amorphous silicon calcium oxynitride (Ca/(Si+Ca) = 0.05, N/(N+O) = 0.29) by ML-r²SCAN+rVV10 (remark: a learned potential made the glass) -> modulus of elasticity in tension 111 GPa
a-Si0.66Zr0.34O2 by ML-r²SCAN+rVV10 (remark: a learned potential made the glass) -> modulus of elasticity in tension 73 GPa
Ti0.69Ge0.24Sb0.07 amorphous alloy by ML-r²SCAN+rVV10 (remark: a learned potential made the glass) -> modulus of elasticity in tension 124 GPa
amorphous Ge30As31Se39 by ML-r²SCAN+rVV10 (remark: a learned potential made the glass) -> modulus of elasticity in tension 26.3 GPa
Fe0.78Hf0.04B0.18 amorphous alloy by ML-r2SCAN meta-GGA (remark: a learned potential made the glass; the modulus is about 15% above a fully relaxed glass's) -> modulus of elasticity in tension 165 GPa
amorphous As42Hf4In54 by ML-r²SCAN+rVV10 (remark: a learned potential made the glass) -> modulus of elasticity in tension 48.5 GPa
amorphous Ni79B15Co6 by ML-r2SCAN meta-GGA (remark: a learned potential made the glass; the modulus is about 15% above a fully relaxed glass's) -> modulus of elasticity in tension 131 GPa
amorphous Mg70Sc17La13 oxide by ML-r²SCAN+rVV10 (remark: a learned potential made the glass) -> modulus of elasticity in tension 115 GPa